Estimated by a model fitted to DFT

When a film of KNO3 (11-20) (R3m) on KSnAs (10-10) (P63mc) is calculated with ML-r²SCAN+rVV10, the work of separation is 0.4 J/m². We ran ML-r²SCAN+rVV10 on P42/mnm ZnF2(100) on Pnma NdScO3(100) and found that its work of separation is 1.96 J/m². We ran ML-r²SCAN+rVV10 on Fm-3m YH2(111) on Fddd TiSi2(001) and found that its work of separation is 2.02 J/m². We ran ML-r²SCAN+rVV10 on P4/mmm NbIr(101) on R-3m LaCuO2(01-12) (remark: this method failed a lab check: work of separation) and found that its work of separation is 1.86 J/m².